Compound	Symmetry	System	Method	Remark	Result
IrTb16P15	#2	-	ML-r2SCAN meta-GGA	4f levels left out	predicted band gap 0.18 eV
ZrHo2S5	#62	-	ML-r2SCAN meta-GGA	-	electron effective mass 0.79 electron masses
Ru2IrO7	P42/mmc	-	ML-r²SCAN+rVV10	-	bulk modulus 235 GPa
AuCu–amorphous HfO2 interface, with 7 O/nm² at the interface	-	-	ML-r2SCAN meta-GGA	a learned potential made the glass	unrelaxed work of separation 2.95 J/m²
CdSe(000-1) covered by ZrIr3	-	-	ML-r2SCAN meta-GGA	-	interface energy 0.60 J/m²
Ca2InPaS6	P4mm	-	ML-r2SCAN meta-GGA	-	electronic permittivity 5.78
4H-SiC(000-1) covered by TiAl2	-	-	ML-r2SCAN meta-GGA	-	interface energy 1.60 J/m²
Ge–As–Se glass (23 at.% Ge, 44 at.% As and 33 at.% Se)	-	-	ML-r²SCAN+rVV10	a learned potential made the glass	Young's modulus 25.7 GPa
interface of β-AlIn0.5Ga0.5O3 with β-AlIn0.25Ga0.75O3 on β-Ga2O3(001)	-	-	an ML model of a dielectric-dependent hybrid + spin-orbit coupling	this method failed a lab check	electron barrier from the first layer into the second 0.41 eV
Ga2CaAs2	#194	-	ML-r2SCAN meta-GGA	-	static dielectric constant 17.7
TaNb5Ru6	Immm	-	ML-r2SCAN meta-GGA	-	bulk modulus 253 GPa
LaPO4(010) (monazite structure)–AgMg(110) interface	-	-	ML-r²SCAN+rVV10 with HSE06 band edges	-	electron barrier 2.56 eV
GaN–amorphous Al0.6P0.4S1.9 interface	-	-	ML-r²SCAN with hybrid band edges	a learned potential made the glass; this method failed a lab check	electron barrier 2.25 eV
Na6SeS5	#150	-	ML-r²SCAN+rVV10	-	mean lattice thermal conductivity with one isotope of each element at 300 K by the Boltzmann equation in r2SCAN 1.15 W/(m K)
Tc3Al–amorphous HfSiO4 interface	-	-	ML-r2SCAN meta-GGA	a learned potential made the glass; this method failed a lab check	effective work function 4.24 eV
NbLi3O4	#15	at 300 K	ML-r2SCAN meta-GGA	-	isotopically pure lattice thermal conductivity 3.06 W/(m K)
interface of In0.125Ga0.875As0.5Sb0.5 with In0.1875Al0.0625Ga0.75As on In0.25Al0.75As(001)	-	-	ML-HSE06 + spin-orbit coupling	this method failed a lab check	electron barrier from the first layer into the second -0.25 eV
HfCu2Se3	#12	(10-1) facet	ML-r²SCAN+rVV10	-	ionization energy 5.17 eV
Ag3SbSe2S2	#5	H interstitial	an ML model of the study of a defect (r²SCAN+rVV10, against HSE06's band edges)	further charges may be stable	defect's formation energy in mid-gap, under the growth that favours it 1.04 eV
BiGdSe3	#160	-	ML-r²SCAN+rVV10	-	bulk modulus 34.4 GPa
Ga2Be5Si3C10	#13	-	ML-r2SCAN meta-GGA	-	bulk modulus 191 GPa
C3H12NNaO8P2	#2	S replacing O	ML-r²SCAN+rVV10 with HSE06 band edges	further charges may be stable	transition level above valence band (+1/0) 1.24 eV
TiZr2N3	#47	neutral vacancy on the N sublattice, N-rich	ML-r2SCAN meta-GGA	-	formation energy 3.13 eV
amorphous SiO2/HfO2 gate stack with 50% Al–50% U oxide dipole layer	-	-	ML-r2SCAN meta-GGA	a learned potential made the glass; this method failed a lab check; the HfO2 is largely crystalline	threshold shift -0.010 V